Values estimated by a neural network for possibly hypothetical materials (not calculations):

P42/mnm CoGa3(111) on Pnma Sb2S3(100) / ML-r2SCAN+rVV10 with HSE06 band edges (remark: this method failed a lab check) / Schottky barrier Φ<sub>n</sub> 0.60 eV
Pd<sub>3</sub>S(110) on top of rhombohedral GeTe(11-20) / ML-r2SCAN+rVV10 with HSE06 band edges (remark: this method failed a lab check) / Schottky barrier Φ<sub>n</sub> 0.70 eV
Im-3m W(110) on P4/nmm SnO(001) / ML-r2SCAN+rVV10 with HSE06 band edges (remark: this method failed a lab check) / Schottky barrier Φ<sub>n</sub> -0.10 eV
bcc W(110) on top of GeF<sub>2</sub>(011) / ML-r2SCAN+rVV10 with HSE06 band edges (remark: this method failed a lab check) / Schottky barrier Φ<sub>n</sub> 2.75 eV